Estimates, from a fitted model

Columns: ML-estimated Debye temperature [K]; ML-estimated Young's modulus [GPa]; ML-estimated volume per atom [Å³ per atom]; ML-estimated melting point [K]
Pr2GeO4(CN2) is 375, 110, 13.99, 1600
Ti4TaC5 is 783, 490, 10.57, 3400
CaAu0.0186Cu1.8414P2 (space group I4/mmm) is 344, 127, 15.95, 1400
Hf2Dy is 208, 97, 25.3, 2000
Cr3Zn5F19 is 419, 101, 11.77, 1200
CuAl3Eu is 352, 111, 19.52, 1300
LaNi2P0.4Sn1.6 is 281, 113, 19.18, 1600
ZrAsPN3 is 498, 183, 13.14, 1600
Zr4LaGe12 is 374, 172, 18.90, 1600
CsGd0.9Tm0.1Te4 is 160, 37.0, 36.9, 1200
Al5CoY is 560, 183, 17.21, 1600
Zr2Ni0.43Fe0.57 is 236, 76, 18.82, 1300
TeSb (space group P21) is 172, 46.7, 31.7, 830
Cu6In21Zn13 is 228, 71, 19.61, 580
Ga2V3O is 442, 215, 12.67, 1600
K4Cu4Br10O is 145, 18.9, 27.8, 660